# Surrogate-model predictions for known or invented materials (not first-principles results)

[ML-r²SCAN with HSE06 band edges] MgGeAs2 (space group I-42d), O on As's site, in the growth that favours it most (remark: further charges may be stable): formation energy with Fermi level in mid gap = 2.71 eV
[ML-r²SCAN with HSE06 band edges] AgLi2SbS4 (space group I-42m), Li vacancy, in the growth that favours it most (remark: further charges may be stable): formation energy with Fermi level in mid gap = 0.59 eV
[ML-r²SCAN with HSE06 band edges] titanite-type AlCaSiO4F, Si-site Fe, in the growth that favours it most (remark: further charges may be stable): formation energy with Fermi level in mid gap = 1.07 eV
[ML-r²SCAN with HSE06 band edges] Sr2ZnMoO6 (space group I4/m), Al on Zn's site, in the growth that favours it most (remark: further charges may be stable): formation energy with Fermi level in mid gap = -1.40 eV
[ML-r²SCAN+rVV10 with HSE06 band edges] rhombohedral Ga4CdSb4Se (space group R3m, No. 160), Sb-site Mo, in the growth that favours it most (remark: further charges may be stable): formation energy with Fermi level in mid gap = 2.75 eV
[ML-r²SCAN+rVV10 with HSE06 band edges] monoclinic Al2Au2Te3Se (space group C2, No. 5), Au-site vacancy, in the growth that favours it most (remark: further charges may be stable): formation energy with Fermi level in mid gap = -0.05 eV
[ML-r²SCAN+rVV10 with HSE06 band edges] HgZn2Se3 (space group Cc), As on Se's site, in the growth that favours it most (remark: further charges may be stable): formation energy with Fermi level in mid gap = 0.95 eV
[ML-r²SCAN with HSE06 band edges] tetragonal sodium permanganate (NaMnO4) (space group I41/a, No. 88), O-site I, in the growth that favours it most (remark: further charges may be stable): formation energy with Fermi level in mid gap = 2.15 eV
[ML-r²SCAN with HSE06 band edges] triclinic Sn2MgBaSe6 (space group P-1, No. 2), Sn-site vacancy, in the growth that favours it most (remark: further charges may be stable): formation energy with Fermi level in mid gap = 1.42 eV
[ML-r²SCAN+rVV10 with HSE06 band edges] rhombohedral Ag3K3As2 (space group R-3m, No. 166), Ag-site Mn, in the growth that favours it most (remark: further charges may be stable): formation energy with Fermi level in mid gap = 0.94 eV
[ML-r²SCAN+rVV10 with HSE06 band edges] rhombohedral AlCaAsTe (space group R3m, No. 160), Te-site vacancy, in the growth that favours it most (remark: further charges may be stable): formation energy with Fermi level in mid gap = 1.27 eV
[ML-r²SCAN with HSE06 band edges] orthorhombic lead monoxide (PbO) (space group P212121, No. 19), O-on-Pb antisite, in the growth that favours it most (remark: further charges may be stable): formation energy with Fermi level in mid gap = 2.35 eV
[an ML model of the study of a defect (r²SCAN, against HSE06's band edges, with one trapped carrier's self-interaction removed)] LaCeH2Se2 (space group P-6m2), Nb on Ce's site (remark: further charges may be stable): defect's formation energy in mid-gap, under the growth that favours it = 2.09 eV
[an ML model of the study of a defect (r²SCAN, against HSE06's band edges)] orthorhombic TiSr3O8 (space group Immm, No. 71), interstitial O (remark: further charges may be stable): defect's formation energy in mid-gap, under the growth that favours it = 0.53 eV
[ML-r²SCAN with HSE06 band edges] Mn2O(AsO4) (space group C2/c), As on O's site, in the growth that favours it most (remark: further charges may be stable): formation energy with Fermi level in mid gap = 3.94 eV
[ML-r²SCAN with HSE06 band edges] KFeTe2 (space group I-42d), Fe vacancy, in the growth that favours it most (remark: further charges may be stable): formation energy with Fermi level in mid gap = 0.91 eV